According to ML-r2SCAN, rhombohedral ordered Zr₀.₇₅Ti₀.₂₅Ir [R3̄m, #166] has an elastic constant C12 of 175 GPa.